Machine-learning estimates, not calculations

We ran surrogate HSE06 on the interstitial N atom, q = -1 in HfSiO4 (space group I41/amd) (zircon-type) and found that its hopping barrier for long-range diffusion is 1.35 eV.
When K(i) [+1] in SnO2 (space group P42/mnm) (rutile) is calculated with ML-predicted r2SCAN, the long-range migration barrier is 0.37 eV.
We ran ML-estimated r2SCAN on migration of interstitial P in InGaZnO4 (space group P2/m) (ordered crystalline, charge -1) and found that its diffusion barrier is 1.04 eV.
We ran surrogate HSE06 on the +2 state of Ca atom at an interstitial site in bixbyite Sc2O3 and found that its diffusion barrier is 1.79 eV.
When Nb_i(+4) in 4H-SiC is calculated with surrogate r2SCAN, the rate-limiting migration barrier is 2 eV.
We ran surrogate r2SCAN on Ru on interstitial sites in charge state +1 in ZnO (space group P63mc) (wurtzite) and found that its activation energy for migration is 0.82 eV.
We ran estimated r2SCAN on Mn_Hf bound to a nearest-neighbour Hf vacancy [-1] in HfO2 (monoclinic) and found that its activation energy for migration is 3.05 eV.
We ran ML-predicted HSE06 on the F_As–V_As complex, q = +3 in GaAs (space group F-43m) (zinc-blende) and found that its migration enthalpy is 2.44 eV.
When Pd(i) in the +2 charge state in InP (space group F-43m) (zinc-blende) is calculated with estimated HSE06, the rate-limiting migration barrier is 0.82 eV.
When the -2 state of vacancy-assisted O on As sites (with V_As) in AlAs (zinc-blende) is calculated with ML-estimated r2SCAN, the long-range migration barrier is 2.69 eV.
We ran ML-predicted HSE06 on the F interstitial carrying total charge -1 in TiO2 (anatase) and found that its activation energy for migration is 0.5 eV.
We ran estimated HSE06 on migration of interstitial Ge in ZnSe (space group F-43m) (zinc-blende, charge +2) and found that its energy barrier for diffusion (excluding formation) is 0.88 eV.
When Co migration by the interstitial mechanism in ZrO2 (space group P42/nmc) (tetragonal, charge +2) is calculated with ML-estimated r2SCAN, the kinetic barrier to long-range diffusion is 2.31 eV.
When silver migration by the vacancy mechanism in ZrN (space group Fm-3m) (rock-salt, on N's site, paired with a vacancy of N) is calculated with ML-r2SCAN, the rate-limiting migration barrier is 4.29 eV.
When diffusing Au interstitials [+3] in Ga2O3 (β-phase) is calculated with ML-estimated r2SCAN, the rate-limiting migration barrier is 0.99 eV.
We ran ML-r2SCAN on Au interstitial in the -1 charge state in LiTaO3 (space group R3c) (rhombohedral) and found that its migration barrier is 0.96 eV.
When vanadium migration by the interstitial mechanism in GaP (space group F-43m) (zinc-blende, charge +2) is calculated with ML-estimated HSE06, the migration barrier is 1.49 eV.
We ran estimated HSE06 on S migration by the vacancy mechanism in Si2N2O (space group Cmc21) (orthorhombic, on N's site, paired with a vacancy of N, charge -2) and found that its rate-limiting migration barrier is 4.95 eV.
We ran ML-estimated r2SCAN on Ar interstitial, q = 0 in bixbyite Y2O3 and found that its diffusion barrier is 1.26 eV.
When Pd_Ge bound to a nearest-neighbour Ge vacancy in the -1 charge state in Ge (diamond-cubic) is calculated with estimated r2SCAN, the diffusion barrier is 0.78 eV.
We ran ML-estimated r2SCAN on migration of interstitial Zr in GaN (space group P63mc) (wurtzite, charge +4) and found that its hopping barrier for long-range diffusion is 1.65 eV.
When the +2 state of W interstitial in ZnTe (zinc-blende) is calculated with ML-estimated r2SCAN, the migration enthalpy is 1.22 eV.
When Sc_int carrying total charge +3 in fluorite CaF2 is calculated with ML-HSE06, the hopping barrier for long-range diffusion is 2.53 eV.
When Fe migration by the interstitial mechanism in Y3Al5O12 (space group Ia-3d) (garnet, charge +2) is calculated with ML-estimated r2SCAN, the migration barrier is 0.76 eV.